Estimated by a model fitted to DFT

- LiTaO3 (R3c), Sc migration by the interstitial mechanism, rhombohedral, charge +3: estimated HSE06 diffusion barrier 2.73 eV
- C (Fd-3m), diffusing Zn interstitials [0], diamond-cubic: estimated HSE06 rate-limiting migration barrier 3.07 eV
- GaP, interstitially diffusing Br in the +1 charge state, zinc-blende: estimated r2SCAN migration barrier 1.2 eV
- Cu2O, interstitial Ga atom in charge state +3, cuprite: ML-predicted r2SCAN migration barrier 0.59 eV